Estimates, from a fitted model

# ML-estimated band-gap energy [eV]; ML-estimated formation enthalpy [eV/atom]
MnSC3H7O7 = 3.76 -1.0
OsP3.76S0.24 = 0.77 -0.51
Ca3AlAgBi2Te8 = 0.67 -0.9
BaVSe2 = 1.24 -1.6
MnSnAl5Cl3O5 = 3.31 -2.3
Sr2Ge6Te11 = 0.86 -0.49
Hg0.98Zn0.02O = 2.18 -0.48
Ge0.35Ca0.65Te = 1.33 -1.2
K2NiV2O7 = 2.21 -2.2
Ru0.83Os0.17Se2 = 0.87 -0.56
ordered In0.5Al0.5CuTe2 = 1.45 -0.40
MgNb2Se4 = 0.84 -1.1
H6N2TeSCl2 = 2.93 -0.24
CeNaSe3 = 1.58 -1.6
Co1.17Al1.83O4 = 3.62 -2.8
Sr3In2(PO4)4 = 4.35 -2.8
SrSe0.88S0.12 = 3.73 -2.3
triclinic Ba4PtZr3O12 (P-1) = 2.81 -3.2
CsZn2Y3O7 = 4.43 -3.0
LiNdSiS4 = 3.46 -1.6
CuAsSeO = 1.30 -0.60
GdB0.9Ce0.1Se3 = 1.76 -1.3
Tb0.02Mo0.98S2 = 1.81 -1.0
Tl2BiSb2O7 = 2.70 -1.4
BaSrGeSe4 = 2.46 -1.5
Tb2Os2O7 = 0.40 -2.4
K2TiTeO6 = 2.87 -2.2
Rb0.25GaAg0.75GeS4 = 2.75 -0.69
RbGa5Te6 = 1.54 -0.60
Sm0.4Tm1.6MgSe4 = 2.35 -1.9
orthorhombic Rb2ZnGe3S8 (P212121) = 3.21 -0.9
Gd2ZrZnO6 = 5.07 -3.4